ML estimates (not calculations).

formula & method & remark & predicted electronic gap counting tail states [eV] \\
\hline
amorphous Be48Si35Y17 oxide & ML-HSE06 hybrid DFT & a learned potential made the glass & 5.70 \\
amorphous Al58Mg36Se6 oxide & ML-r2SCAN meta-GGA & a learned potential made the glass & 3.72 \\